Estimates, from a fitted model

For each compound: ML-estimated thermal conductivity [W/(m K)]; ML-estimated polycrystalline shear modulus [gigapascals]; ML-estimated highest optical phonon frequency [cm⁻¹]; ML-estimated ΔH_f [eV/atom]; ML-estimated polycrystalline bulk modulus [GPa]
Hf$_{3}$B$_{4}$ | 51 191 762 -0.97 224
CuNa$_{2}$Sb | 1.72 15.2 231 -0.33 28.0
PdCa$_{4}$O$_{6}$ | 2.37 60 607 -2.60 122
VTl$_{2}$Na$_{3}$Te$_{4}$S | 0.339 7.1 377 -0.66 19.1
Rb3AlP2 | 1.06 8.8 459 -0.64 20.4
EuB3.9Bi0.1O7 | 6.9 91 1345 -2.88 144
CNiO$_{5}$Si | 4.97 63 1553 -2.02 102
WHf$_{2}$Ba$_{2}$O$_{9}$ | 1.65 63 864 -3.30 121
VGeIr | 12.9 70 249 -0.48 180
LiSmO2 (I41/amd) | 3.11 53 550 -3.15 105
AlCsTe$_{2}$ | 1.03 6.2 355 -1.01 13.0
Ga$_{0.28}$Cu$_{1.72}$S$_{2.7}$ | 4.06 27.0 423 -0.35 86
orthorhombic VPS (Immm, #71) | 5.9 93 482 -0.86 134
Ba$_{4}$As$_{2}$Ir$_{4}$O$_{17}$ | 1.76 37.0 848 -1.87 89
TeSb | 1.05 18.3 159 -0.12 38.0
C$_{2}$As$_{2}$O | 5.5 6.2 1675 0.13 10.0
Pr0.4Hf0.6Sn2 | 15.5 42.7 186 -0.54 79
Zr$_{2}$Mg$_{3}$S$_{7}$ | 1.93 31.0 394 -1.73 62
EuCaClO$_{2}$ | 4.17 36.5 519 -3.24 69
NiAl$_{2}$S$_{4}$ | 4.49 29.8 517 -1.13 52
Rh$_{2}$ZnSe$_{4}$ | 3.88 35.2 271 -0.58 95
Nd$_{2}$Yb$_{2}$Si$_{6}$Lu$_{2}$O$_{21}$ | 3.75 65 1055 -3.53 146
Al$_{2}$Ba$_{5}$Cl$_{6}$O$_{21}$ | 1.46 18.6 995 -1.57 42.8
SrRbF$_{3}$ | 2.37 21.8 324 -3.67 42.7